{"formula": "Sc12Ga8Ir3Rh2Au15", "sg": "Pmm2, orthorhombic", "case": "Ir_Au + Au_Ir antisite pair, charge: 0", "xc": "ML-DFT-r2SCAN", "ΔE for site exchange of a nearby atom pair [eV]": -0.06}
{"formula": "Cu2HgSnTe4", "sg": "P3, trigonal", "case": "Hg_Cu + Cu_Hg antisite pair, charge: 0", "xc": "ML-r²SCAN+rVV10", "ΔE for site exchange of a nearby atom pair [eV]": 0.19}
{"formula": "Pd5CdSe", "sg": "P4/mmm, tetragonal", "case": "Pd_Cd + Cd_Pd antisite pair, charge: 0", "xc": "ML-DFT-r2SCAN", "ΔE for site exchange of a nearby atom pair [eV]": 1.57}
{"formula": "HfNi4Y", "sg": "F-43m, cubic", "case": "Ni_Y + Y_Ni antisite pair, charge: 0", "xc": "ML-DFT-r2SCAN", "ΔE for site exchange of a nearby atom pair [eV]": 2.25}
{"formula": "Na3Cr2US6", "sg": "C2/m, monoclinic", "case": "Cr_Na + Na_Cr antisite pair, charge: 0", "xc": "ML-DFT-r2SCAN", "ΔE for site exchange of a nearby atom pair [eV]": 1.54}
{"formula": "CrB2", "sg": "P6/mmm", "case": "B and Cr on each other's sites, charge: 0", "xc": "ML-DFT-r2SCAN", "ΔE for site exchange of a nearby atom pair [eV]": 6.35}
{"formula": "Ti4Ta2Ge3C4", "sg": "P-6m2, hexagonal", "case": "Ta_Ti + Ti_Ta antisite pair, charge: 0", "xc": "ML-DFT-r2SCAN", "ΔE for site exchange of a nearby atom pair [eV]": -0.10}
{"formula": "CaTi4O8", "sg": "P-1, triclinic", "case": "Ca_Ti + Ti_Ca antisite pair, charge: 0", "xc": "ML-r²SCAN+U", "ΔE for site exchange of a nearby atom pair [eV]": 1.85}